Output of a DFT surrogate for materials that may not exist.

rhombohedral potassium hexafluorophosphate (R-3, No. 148) by ML-r2SCAN meta-GGA -> shear modulus 10.5 GPa
hexagonal Er₂ZrTiPd₂ intermetallic (P6₃mc, No. 186) by ML-DFT (PBEsol) -> shear modulus 27.7 GPa
monoclinic La₃Zn₇ intermetallic (C2/m, No. 12) by ML-r2SCAN meta-GGA -> shear modulus 20.4 GPa
cubic Mn₆RuTl intermetallic (Pm-3, No. 200) by ML-r2SCAN meta-GGA -> shear modulus 52 GPa
CaNiPdIn5 (Imm2) by ML-r2SCAN meta-GGA -> shear modulus 31.4 GPa
monoclinic BaHf₆Al₅Co₅Cu₃ (Pm, No. 6) by ML-DFT (PBEsol) -> shear modulus 51 GPa
La2Sc2Ti9W3 (P6/mmm) by ML-r2SCAN meta-GGA -> shear modulus 39.1 GPa
monoclinic Pb₂C₂S₃O₃ (C2/c, No. 15) by ML-r2SCAN meta-GGA -> shear modulus 13.0 GPa
monoclinic K₄Ag₃O₆ (potassium silver oxide) (C2/m, No. 12) by ML-r2SCAN+rVV10 -> shear modulus 16.7 GPa
trigonal TmFeSO₆ (P-31c, No. 163) by ML-r2SCAN+U -> shear modulus 87 GPa
triclinic Cs₃KBa₄Sb₄ (cesium potassium barium antimonide) (P1, No. 1) by ML-r2SCAN meta-GGA -> shear modulus 7.4 GPa
RbKCd2P2 (I-4) by ML-r2SCAN+rVV10 -> shear modulus 20.5 GPa
trigonal Rb₂ZrBr₃F₃ (P-3, No. 147) by ML-r2SCAN meta-GGA -> shear modulus 6.2 GPa
tetragonal Cd₅SeS₄ (P4₂/nmc, No. 137) by ML-r2SCAN meta-GGA -> shear modulus 17.3 GPa
cubic Ba₃Ag₄Ge₄ (barium silver germanide) (I-43m, No. 217) by ML-r2SCAN meta-GGA -> shear modulus 23.5 GPa
monoclinic Ba₆PdPtAg₂ intermetallic (P2₁/c, No. 14) by ML-r2SCAN meta-GGA -> shear modulus 8.7 GPa
tetragonal CaCo₂Si₂ (calcium cobalt silicide) (I4/mmm, No. 139) by ML-r2SCAN meta-GGA -> shear modulus 91 GPa
orthorhombic ZnZr₆N₄ (zinc zirconium nitride) (Cmcm, No. 63) by ML-r2SCAN+rVV10 -> shear modulus 114 GPa
Ti2Be8VPd11 (P4/mmm) by ML-r2SCAN meta-GGA -> shear modulus 77 GPa
CaAgSi2P (I4mm) by ML-DFT (PBEsol) -> shear modulus 29.6 GPa
orthorhombic Rb₃CuSnSi₃ (rubidium copper tin silicide) (Pmn2₁, No. 31) by ML-r2SCAN meta-GGA -> shear modulus 9.5 GPa
rhombohedral lithium aluminium oxide (R-3m, No. 166) by ML-r2SCAN meta-GGA -> shear modulus 115 GPa
rhombohedral CrNb₁₁N₆ (chromium niobium nitride) (R3m, No. 160) by ML-r2SCAN meta-GGA -> shear modulus 126 GPa
monoclinic Ca₈PdZn₂ intermetallic (C2/m, No. 12) by ML-r2SCAN meta-GGA -> shear modulus 10.4 GPa